Surrogate-model predictions

## film of ZnPdF<sub>6</sub> (01-12) on Ca<sub>3</sub>VN<sub>3</sub> (100)
ML-r²SCAN+rVV10 results
work of separation: 4.81 J/m²

## film of VNi<sub>3</sub> (112) on monoclinic BiVO<sub>4</sub> (11-1)
ML-r²SCAN+rVV10 results
remark: this method failed a lab check: work of separation
work of separation: 1.65 J/m²

## film of Pt (110) on RbHoSe<sub>2</sub> (10-14)
ML-r²SCAN+rVV10 results
remark: this method failed a lab check: work of separation
work of separation: 1.7 J/m²

## Pm-3m TiRe(111) on Fm-3m LaMg3(111)
ML-r²SCAN+rVV10 results
work of separation: 3.3 J/m²

## film of Ti<sub>5</sub>Se<sub>4</sub> (100) on Gd<sub>2</sub>BiO<sub>2</sub> (001)
ML-r²SCAN+rVV10 results
work of separation: 1.43 J/m²

## P63/mmc V2AlC(0001) on I4/mmm Ca4P2O(001)
ML-r²SCAN+rVV10 results
remark: this method failed a lab check: work of separation
work of separation: 1.59 J/m²

## P-3m1 Cs2PtC2(11-20) on Pcca BiGaO3(010)
ML-r²SCAN+rVV10 results
work of separation: 0.83 J/m²

## I-43m Pd16S7(110) on R-3m RbSmS2(10-14)
ML-r²SCAN+rVV10 results
remark: this method failed a lab check: work of separation
work of separation: 1.22 J/m²

## P63/mmc Ta4AlC3(0001) on P-3m1 Mg3Sb2(0001)
ML-r²SCAN+rVV10 results
remark: this method failed a lab check: work of separation
work of separation: 2.22 J/m²

## film of Ni<sub>3</sub>S<sub>2</sub> (10-11) on BaMoO<sub>4</sub> (001)
ML-r²SCAN+rVV10 results
remark: this method failed a lab check: work of separation
work of separation: 0.84 J/m²

## film of HfB<sub>2</sub> (0001) on Au (111)
ML-r²SCAN+rVV10 results
work of separation: 4.26 J/m²

## film of CuAl (001) on IrGe<sub>4</sub> (10-11)
ML-r²SCAN+rVV10 results
work of separation: 1.97 J/m²

## film of Mo (110) on SrSb<sub>2</sub>O<sub>6</sub> (11-20)
ML-r²SCAN+rVV10 results
remark: this method failed a lab check: work of separation
work of separation: 3.51 J/m²

## film of NdCd (110) on trigonal GeO<sub>2</sub> (10-10)
ML-r²SCAN+rVV10 results
remark: this method failed a lab check: work of separation
work of separation: 3.24 J/m²

## film of ErMg (110) on Ba<sub>2</sub>ZrO<sub>4</sub> (110)
ML-r²SCAN+rVV10 results
remark: this method failed a lab check: work of separation
work of separation: 1.57 J/m²

## Pm-3m CsBr(100) on Fm-3m LiBr(100)
ML-r²SCAN+rVV10 results
work of separation: 0.16 J/m²